Machine-learning estimates, not calculations

Within ML-predicted r2SCAN+rVV10, the interface between Pb (111) and LiNbO3 (11−20) (lithium niobate structure) (remark: this method failed a lab check: a work of adhesion's change between two substrates) is found to have a work of separation (WoS) of 0.4 J/m^2.

the rock-salt PaN (111)/TiSi2 (001) [Cmcm] interface was studied in ML-predicted r2SCAN+rVV10, where its work of interfacial separation equals 3.2 J/m^2.